Properties predicted by machine learning for possibly hypothetical materials (not simulated directly)

With ML-r2SCAN+rVV10, we obtain for a P-43m Cu3TaSe4 (110)/Fm-3m Cu (100) stack, lattice match 2 (remark: this method failed a lab check) a W_sep of 1.4 J m-2.
With ML-r2SCAN+rVV10, we obtain for a Pnma SrV2O6 (001)/P21/c HfO2 (111) stack (remark: this method failed a lab check) a W_sep of 1.2 J m-2.
Calculations on a C2/m NbTe2 (20-1)/P63/mmc YCuO2 (11-20) stack with ML-r2SCAN+rVV10 (remark: this method failed a lab check) yield a W_sep of 0.5 J m-2.
With ML-r2SCAN+rVV10, we obtain for Pm-3m BaZrO3(110) on F-43m CuI(110) (remark: this method failed a lab check) a W_sep of 0.8 J m-2.